Values estimated by a neural network (not simulated directly)

1. VCu₂NaS₄ (space group P-42m): ML-HSE06, on the structure from r2SCAN+rVV10 high-frequency dielectric constant (HSE06) 4.8
2. HfZnK₂SeS₃(0 0 1) surface (space group Cm): ML-r2SCAN+rVV10 surface energy 0.5 J m⁻²
3. VMnZn₃N₄ (space group C2): ML-DFT-r2SCAN ΔE_f -0.4 eV atom⁻¹
4. Ru(0001) deposited on rock salt-structured KCl(110): ML-r2SCAN+rVV10 with HSE06 band edges Schottky barrier height for electrons 2.5 eV
5. Hg₀.₁₈₇₅Cd₀.₈₁₂₅S–GaAs₀.₆₈₇₅Sb₀.₃₁₂₅ heterointerface, pseudomorphic on InP(001): ML-HSE06 + spin-orbit coupling (remark: this method failed a lab check) VBM of the first layer relative to the second layer -1.5 eV
6. BiLiP₂Se₆ (space group R-3): ML-r2SCAN+rVV10 (remark: without LO-TO splitting) top zone-centre optical mode 477 1/cm
7. CuPt₂Ra₂ (space group Immm): ML-DFT-PBEsol predicted energy band gap 0.0 eV
8. Re(0001) on BeS(111)A, fit 4: ML-r2SCAN+rVV10 with HSE06 band edges (remark: this method failed a lab check) Schottky barrier height for electrons 1.5 eV
9. InYS₂ (space group Pm): ML-DFT-r2SCAN modulus of elasticity in shear 27 GPa
10. AgNb₀.₇₅Sb₀.₂₅O₃–KSbO₃ heterointerface, pseudomorphic on AgNb₀.₇₅Sb₀.₂₅O₃(001): an ML model of a dielectric-dependent hybrid + spin-orbit coupling (remark: this method failed a lab check) VBM of the first layer relative to the second layer 0.9 eV
11. Sn₂Zn₂ScY(10-14) surface (space group P6₃/mmc): ML-DFT-r2SCAN surface energy 1.1 J m⁻²
12. VSrO₃Cl (space group Pnma): ML-r2SCAN0 ε_inf 3.4
13. LiNb2O4 (space group Pmmn), (132) surface: ML-DFT-r2SCAN work function 3.6 eV
14. MgCu7O8 (space group P3m1), interstitial Mg: ML-DFT-HSE06 (remark: further charges may be stable) E(+1/0) - E_VBM 1.9 eV
15. LaOs2 (space group P63/mmc), (11-22) surface: ML-DFT-r2SCAN surface energy 1.6 J m⁻²
16. BiAl₄Ge₃ (space group Amm2): ML-r2SCAN+rVV10 (remark: without LO-TO splitting) top zone-centre optical mode 354 1/cm
17. Ga(001) on ZnAs₂(100): ML-r2SCAN+rVV10 with HSE06 band edges (remark: this method failed a lab check) Schottky barrier height for electrons 0.6 eV
18. CdMg₂O₂Cl₂ (space group C2/m): ML-DFT-r2SCAN conduction-band effective mass 0.4 m_0
19. BeMgGd₆ClO (space group Pnma): ML-DFT-r2SCAN modulus of elasticity in shear 31 GPa
20. Ga₂Tm₁₂BS₉ (space group Cmm2): ML-r2SCAN+rVV10 bulk modulus 94 GPa
21. ZrTeSe(11-20) surface (space group P3m1): ML-BEEF-vdW, on RPBE's structures BEEF-vdW chlorine adsorption energy E_ads -1.0 eV
22. Au in Pd at 900 K: ML-DFT-r2SCAN grain-boundary segregation free energy ΔG_seg -0.1 eV
23. orthorhombic Ni₃As₂O₈: ML-r2SCAN+U and HSE06 static k value 8
24. Fe₈NbZr₈Sb₇O₄₈ (space group P4₂nm): ML-DFT-HSE06 ε_inf 4.5
25. Pd₂O₃S(0 1 1) surface (space group Aea2): ML-DFT-r2SCAN surface energy 0.6 J m⁻²
26. Pd₃RhCa₂Ge₄ (space group P4mm): ML-DFT-r2SCAN plasma frequency 4.7 eV
27. Zr2Si on InAlAs2(001): ML-r2SCAN with HSE06 band edges (remark: this method failed a lab check) Schottky barrier height for electrons 0.5 eV
28. AuTi₂ScN(1 1 3) surface (space group P4/mmm): ML-DFT-PBEsol surface energy 2.3 J m⁻²
29. AlSb/Al₂O₃ gate stack, with 2 O/nm² at the interface: ML-DFT-r2SCAN (remark: a learned potential made the glass) work of separation W_sep without relaxation 2.1 J m⁻²
30. Zn₃In₄Cu₄Ir₂₀Ni₁₁(0 0 1) surface (space group C2/m): ML-DFT-r2SCAN r²SCAN adsorption energy of OOH 3.6 eV
31. amorphous Si23S77: an ML model of a learned potential density ρ 1.8 g/cm^3
32. SeSiO₃ (space group Pnma): ML-r2SCAN+U bulk modulus 87 GPa